Estimates, from a fitted model

# ML-estimated band gap [eV]; ML-estimated shear modulus G [GPa]; ML-estimated Vickers hardness [GPa]
Ca2Te | 1.17 24.0 1.8
KSiAsSe5 | 2.01 9.7 1.2
CuFe0.9In0.1S2 (I-42d) | 0.61 23.4 2.0
Ga2Se1.4Te1.6 | 1.55 18.7 2.7
Sc2FeSe4 (C2/m) | 1.12 27.4 3.1
C4.2B9.8H10 | 3.71 19.4 4.8
As2SeS2 | 2.03 12.8 0.45
Na2TbGaSe4 | 2.46 17.3 1.7
Cs0.85Na0.15Fe2BiO5 | 1.98 32.7 4.3
SnHf0.81Ti0.19Se3 | 0.84 18.9 1.4
Ce2ZnTlO6 | 2.53 48.2 7.1
GdK2BrO5 | 4.13 21.3 2.3
Li2Pr0.96Dy0.04N5O15 | 4.71 12.7 1.2
CrSe3 | 0.51 24.4 2.4
Li9TiNb3Se12S2 | 1.62 16.8 2.1
Li2Cd(GeSe3)2 | 2.31 15.4 2.4
Cr1.94Er0.06S3 | 0.92 50 6.2
Ba0.05Ca0.95Te | 3.69 25.5 1.6
NaSi3H4N3O4 | 6.14 32.4 4.7
Sr2Ag3As5O16 | 3.07 28.0 3.5
Cs2Mn2.92Ge0.08S4 | 2.54 13.7 1.7
YZn3As3 | 0.58 39.9 3.9
AlSbSe2.4Te0.6 | 1.34 12.5 1.1
Ti0.3Si0.7O2 | 4.20 65 11